* Zr$_{12}$Ti$_{3}$V$_{2}$Fe (I4/mcm): ML-r2SCAN meta-GGA ω$_{p}$ 1.97 eV